These calculated values have been blurred a little, so none is exact

Task: estimate the approximate HSE06 result for F at an interstitial site as a nearest neighbour of an extra H atom between lattice sites in diamond cubic Si (Fd-3m).
Answer: reaction energy gain for F_i(+1) + H_i(-1) → F_i–H_i(0) 1.08 eV

Task: estimate the approximate HSE06 result for substitutional C on the Si sublattice next to a Ti atom occupying a Si site in 4H-SiC.
Answer: binding energy (positive if they attract) (Fermi level at mid-gap) -0.19 eV